# Learned estimates of DFT results for materials that may not exist (not first-principles results)

ML-DFT-r2SCAN run on Pb4Hf2Ta2O13 (P1) (remark: without LO-TO splitting) finished: highest zone-center phonon = 880 cm⁻¹
ML-r²SCAN+U run on Ni2Sc2O5 (P-1) (remark: without LO-TO splitting) finished: highest zone-center phonon = 648 cm⁻¹
ML-HSE06+D3 run on As2Te2S (R-3m) (remark: without LO-TO splitting) finished: highest zone-center phonon = 260 cm⁻¹
ML-r²SCAN+U run on orthorhombic K3Ni2O4 (Cmcm, No. 63) (remark: without LO-TO splitting) finished: highest zone-center phonon = 691 cm⁻¹
ML-DFT-r2SCAN run on rhombohedral InTiN2 (R-3m, No. 166) (remark: without LO-TO splitting) finished: highest zone-center phonon = 582 cm⁻¹
ML-r²SCAN+U run on orthorhombic ZnVF4 (Cmmm, No. 65) (remark: without LO-TO splitting) finished: highest zone-center phonon = 497 cm⁻¹
ML-r²SCAN+rVV10 run on tetragonal La2TeS2 (I-42d, No. 122) (remark: without LO-TO splitting) finished: highest zone-center phonon = 266 cm⁻¹
ML-r²SCAN+rVV10 run on orthorhombic K3ZnBr5 (Pnma, No. 62) (remark: without LO-TO splitting) finished: highest zone-center phonon = 231 cm⁻¹
ML-r²SCAN+U run on orthorhombic Ti2ZnCo2O8 (Cmc21, No. 36) (remark: without LO-TO splitting) finished: highest zone-center phonon = 794 cm⁻¹
ML-DFT-r2SCAN run on monoclinic Sr2Ag2S3 (C2/m, No. 12) (remark: without LO-TO splitting) finished: highest zone-center phonon = 281 cm⁻¹
ML-r²SCAN+U run on rhombohedral YBiNi2O6 (R3, No. 146) (remark: without LO-TO splitting) finished: highest zone-center phonon = 596 cm⁻¹
ML-DFT-r2SCAN run on orthorhombic Mg3Ti2O7 (Fmm2, No. 42) (remark: without LO-TO splitting) finished: highest zone-center phonon = 771 cm⁻¹
ML-r²SCAN+U run on monoclinic Hf3Cr2Ni6O17 (Pm, No. 6) (remark: without LO-TO splitting) finished: highest zone-center phonon = 756 cm⁻¹
ML-DFT-r2SCAN run on cubic HfNb2Ir (F-43m, No. 216) (remark: without LO-TO splitting) finished: highest zone-center phonon = 221 cm⁻¹
ML-DFT-r2SCAN run on hexagonal TlCuTe (P-6m2, No. 187) (remark: without LO-TO splitting) finished: highest zone-center phonon = 154 cm⁻¹
ML-DFT-r2SCAN run on Sc4GaSb2Te4 (P4mm) (remark: without LO-TO splitting) finished: highest zone-center phonon = 234 cm⁻¹
ML-DFT-r2SCAN run on RaGa2O4 (Cmc21) (remark: without LO-TO splitting) finished: highest zone-center phonon = 778 cm⁻¹
ML-r²SCAN+rVV10 run on orthorhombic MgCa3Se4 (Cmmm, No. 65) (remark: without LO-TO splitting) finished: highest zone-center phonon = 263 cm⁻¹
ML-DFT-r2SCAN run on Ba7PbGa32O56 (C2) (remark: without LO-TO splitting) finished: highest zone-center phonon = 829 cm⁻¹
ML-r²SCAN+U run on Ti3Mo2H7F12 (P21) (remark: without LO-TO splitting) finished: highest zone-center phonon = 2367 cm⁻¹
ML-r²SCAN+rVV10 run on tetragonal scandium thiophosphate (P4212, No. 90) (remark: without LO-TO splitting) finished: highest zone-center phonon = 590 cm⁻¹
ML-HSEsol run on tetragonal CaCdSe2 (P-4m2, No. 115) (remark: without LO-TO splitting) finished: highest zone-center phonon = 236 cm⁻¹
ML-r²SCANh run on monoclinic Cd3GeSe2F6 (C2/m, No. 12) (remark: without LO-TO splitting) finished: highest zone-center phonon = 552 cm⁻¹
ML-DFT-r2SCAN run on orthorhombic KCs2Pb3Mg3In3Se12 (I222, No. 23) (remark: without LO-TO splitting) finished: highest zone-center phonon = 302 cm⁻¹